Rough figures, taken from calculations and perturbed at random

compound & system & functional & remark & result \\
\hline
zinc-blende ZnTe & N at a site normally held by Te directly beside the Zn vacancy & approximate HSE06 & N_Te–v_Zn can rearrange into a lower defect & E_B (neutral) 0.07 eV \\
wurtzite GaN & nearest-neighbour pair of one Fe atom in place of a host Ga atom and one As atom in place of a host N atom & approximate HSE06 & - & binding energy when E_F lies at the valence band's top 1.22 eV \\